Predictions of a model fitted to DFT for real and hypothetical materials (not first-principles results).

LaPd3/Ge(100) contact / ML-r²SCAN with HSE06 band edges (remark: this method failed a lab check) / Schottky barrier Φn 0.5 eV
ZrAl3 on AlGaN2(0001) / ML-r²SCAN with HSE06 band edges (remark: this method failed a lab check) / Schottky barrier Φn 1.3 eV
Au3In on O-terminated diamond(110) / ML-r²SCAN with HSE06 band edges (remark: this method failed a lab check) / Schottky barrier Φn 3.2 eV
Mo2C/ZnO(000-1) contact / ML-r²SCAN with HSE06 band edges (remark: this method failed a lab check) / Schottky barrier Φn 0.2 eV
Ti3Pt5/Ge(110) contact / ML-r²SCAN with HSE06 band edges (remark: this method failed a lab check) / Schottky barrier Φn 0.6 eV
Ca2N/4H-SiC(000-1) contact / ML-r²SCAN with HSE06 band edges (remark: this method failed a lab check) / Schottky barrier Φn 2.9 eV
HfC on Ge(110) / ML-r²SCAN with HSE06 band edges (remark: this method failed a lab check) / Schottky barrier Φn 0.5 eV
V5Si3/GaAs(100) contact / ML-r²SCAN with HSE06 band edges (remark: this method failed a lab check) / Schottky barrier Φn 0.6 eV